Estimated by a model fitted to DFT

4H-SiC, B_Si-S_Si complex
functional: estimated HSE06
energy lowering upon pairing, B_Si(-1) + S_Si(0) → B_Si–S_Si(-1): 0.33 eV

wurtzite ZnO, Cd on Zn's site next to O on Zn's site
functional: surrogate HSE06
remark: shallow levels aren't counted
+1/0 level relative to the VBM: 1.27 eV

C (Fd-3m), P on C's site next to interstitial H
functional: ML-predicted HSE06
remark: shallow levels aren't counted
energy of the +1/0 transition above the valence band top: 2.22 eV

alpha-Al2O3, Ba_Al-F_O pair
functional: ML-estimated HSE06
defect-pair binding energy for Ba_Al(-1) + F_O(+1) → Ba_Al–F_O(0): 1.22 eV

wurtzite GaN, complex of Nb occupying one Ga site and a single Na interstitial at nearest-neighbour separation
functional: surrogate HSE06
remark: shallow levels aren't counted
position of the +2/+1 level above the VBM: 2.14 eV

monoclinic HfO2, La on the Hf sublattice with Ba occupying one Hf site as its nearest neighbour
functional: surrogate HSE06
remark: shallow levels aren't counted
energy of the -1/-3 transition below the conduction band bottom: 3.83 eV

monoclinic ZrO2, complex of Fe on the Zr site and N on the O site
functional: surrogate HSE06
stabilization energy of the pair in Fe_Zr(-2) + N_O(-1) → Fe_Zr–N_O(-3): -0.53 eV

YOF (R-3m), migration of interstitial antimony, rhombohedral, charge +1
functional: ML-predicted r2SCAN
diffusion barrier: 1.41 eV